Task: estimate the ML-r²SCAN+rVV10 result for Be2Sn2Sb3P (C2).
Answer: κL (avg., isotopically pure, 300 K, r2SCAN-BTE) 19 W/(m·K)

Task: estimate the ML-r2SCAN meta-GGA result for MgSb2O6 (P1) (temperature: 300).
Answer: κL (avg., isotopically pure, 300 K, r2SCAN-BTE) 20 W/(m·K)

Q: What does ML-r2SCAN meta-GGA give for K2Pt3SnS6 (P21/m)?
A: The κL (avg., isotopically pure, 300 K, r2SCAN-BTE) is 1.9 W/(m·K).

Q: What does ML-r2SCAN meta-GGA give for FeTiTe (F-43m) (at 300 K)?
A: The lattice thermal conductivity κl in the absence of isotopic disorder is 27 W/(m·K).

Q: What does ML-r²SCAN+rVV10 give for Zn2HgSeS2 (Cmc21)?
A: The κL (avg., isotopically pure, 300 K, r2SCAN-BTE) is 1.9 W/(m·K).

Task: estimate the ML-r2SCAN meta-GGA result for distrontium germanide (Pnma).
Answer: κL (avg., isotopically pure, 300 K, r2SCAN-BTE) 1.2 W/(m·K)

Task: estimate the ML-r²SCAN+rVV10 result for PbLuAuS3 (Cmcm).
Answer: κL (avg., isotopically pure, 300 K, r2SCAN-BTE) 1.0 W/(m·K)

Q: What does ML-r2SCAN meta-GGA give for Ba2NbVRe2O14 (R3) (temperature: 300)?
A: The κL (avg., isotopically pure, 300 K, r2SCAN-BTE) is 0.9 W/(m·K).

Task: estimate the ML-r2SCAN meta-GGA result for Mg3Cu3As4P8O36 (P-1) (at 300 K).
Answer: lattice thermal conductivity κl in the absence of isotopic disorder 2.8 W/(m·K)

Q: What does ML-r2SCAN meta-GGA give for AgCrTiSe4 (Ima2) (at 300 K)?
A: The lattice thermal conductivity κl in the absence of isotopic disorder is 1.5 W/(m·K).

Q: What does ML-r²SCAN+rVV10 give for Li2Al2Zn3HgS8 (P212121)?
A: The κL (avg., isotopically pure, 300 K, r2SCAN-BTE) is 2.9 W/(m·K).

Q: What does ML-r²SCAN+rVV10 give for Cs6LaGe4AsS10 (P1) (at 300 K)?
A: The lattice thermal conductivity κl in the absence of isotopic disorder is 0.3 W/(m·K).